Estimates for ideal, clean interfaces

formula & functional & remark & work of separation [J/m²] \\
\hline
Ti (0001) coating on PbO (001) & ML-predicted r²SCAN+rVV10 & this method failed a lab check: a work of adhesion's change between two substrates & 0.9 \\
R32 Ni3S2(10-11) on Fm-3m SnF3(100) & ML-predicted r²SCAN+rVV10 & this method failed a lab check: work of separation & 0.4 \\
Pmmn Cu3Ge(001) on Fm-3m YSb(100) & ML-predicted r²SCAN+rVV10 & - & 1.4 \\
face-centered cubic Al (111)/full-Heusler Co$_{2}$FeGa (111) interface & ML-predicted r²SCAN+rVV10 & - & 4.2 \\
γ-Ni (111)/rhombohedral NaNO$_{3}$ (0001) interface & ML-predicted r²SCAN+rVV10 & this method failed a lab check: work of separation & 1.4 \\
Im-3m Li(110) on Fm-3m Co(111) & ML-predicted r²SCAN+rVV10 & - & 2.1 \\
Fm-3m TiC(100) on P42/mnm Bi2MgO6(100) & ML-predicted r²SCAN+rVV10 & this method failed a lab check: work of separation & 3.4 \\
Al (111) coating on Hf-terminated SrHfO$_{3}$ (101) & ML-predicted r²SCAN+rVV10 & this method failed a lab check: a work of adhesion's change between two substrates & 1.3 \\
trigonal HfTe$_{2}$ (0001)/tetragonal ZrH$_{2}$ (101) interface & ML-predicted r²SCAN+rVV10 & - & 0.7 \\
trigonal HfS$_{2}$ (0001)/hexagonal WS$_{2}$ (0001) interface & ML-predicted r²SCAN+rVV10 & - & 0.3 \\
Ga (010) coating on NbB (010) & ML-predicted r²SCAN+rVV10 & this method has passed no lab check, and failed one on pairs that react & 3.4 \\
P63/mmc CuS(0001) on Fdd2 Ba3P4(110) & ML-predicted r²SCAN+rVV10 & this method failed a lab check: work of separation & 1.2 \\
tetragonal Ta$_{2}$B (001)/tetragonal CuAl$_{2}$ (110) interface & ML-predicted r²SCAN+rVV10 & - & 3.6 \\
orthorhombic Y$_{3}$Ge$_{5}$ (011)/tetragonal ZnSnP$_{2}$ (100) interface & ML-predicted r²SCAN+rVV10 & this method failed a lab check: work of separation & 1.2 \\
Pm-3m YMg(100) on Pm-3m ScPt3(100) & ML-predicted r²SCAN+rVV10 & - & 4.5 \\
hexagonal AuSn (0001)/body-centered cubic K (110) interface & ML-predicted r²SCAN+rVV10 & - & 1.2 \\
hexagonal Cd (0001)/tetragonal TaO$_{2}$ (110) interface & ML-predicted r²SCAN+rVV10 & - & 0.8 \\
P63/mmc Zn(0001) on I4/mmm NbGa3(001) & ML-predicted r²SCAN+rVV10 & - & 2.2 \\
P-421c Pd4S(100) on P63/mmc NiSb(10-10) & ML-predicted r²SCAN+rVV10 & - & 2.8 \\
chalcopyrite CuBS$_{2}$ (103)/hexagonal BN (0001) interface & ML-predicted r²SCAN+rVV10 & - & 0.3 \\
P-6m2 WC(11-20) on Fm-3m TiN(100) & ML-predicted r²SCAN+rVV10 & - & 2.4 \\
Cmcm SnSe(010) on P42/mnm SnO2(110) & ML-predicted r²SCAN+rVV10 & - & 0.7 \\
tetragonal TiAl$_{3}$ (101)/cubic InSb (100) interface & ML-predicted r²SCAN+rVV10 & this method failed a lab check: work of separation & 1.9 \\
P63/mmc MoTe2(0001) on R-3m KErS2(0001) & ML-predicted r²SCAN+rVV10 & - & 0.2 \\
P63/mmc CuScO2(11-20) on P21/m HfSe3(001) & ML-predicted r²SCAN+rVV10 & - & 0.5 \\
orthorhombic Bi$_{2}$SiO$_{5}$ (100)/cubic BeSe (110) interface & ML-predicted r²SCAN+rVV10 & - & 1.3 \\
cubic SrMg (100)/TiSi$_{2}$ (111) [Fddd] interface & ML-predicted r²SCAN+rVV10 & - & 1.9 \\
Fm-3m Cu(111) on R-3m CdCl2(0001) & ML-predicted r²SCAN+rVV10 & this method failed a lab check: work of separation & 0.3 \\
rhombohedral Al$_{2}$O$_{3}$ (01$\bar{1}$2)/hexagonal MgTe (10$\bar{1}$0) interface & ML-predicted r²SCAN+rVV10 & - & 0.7 \\
CuZn (110) coating on β-silicon nitride-type Si$_{3}$N$_{4}$ (0001) & ML-predicted r²SCAN+rVV10 & this method failed its lab check & 1.4 \\
Im-3m Ra(110) on P4/nmm LaOF(101) & ML-predicted r²SCAN+rVV10 & this method failed a lab check: work of separation & 0.5 \\
body-centered cubic V (110)/tetragonal PtS (101) interface & ML-predicted r²SCAN+rVV10 & this method failed a lab check: work of separation & 4 \\